crystal & symmetry & theory & negative ratio of transverse to axial strain \\
\hline
Co4Ni4Pt & I4/mmm & ML-r2SCAN & 0.310 \\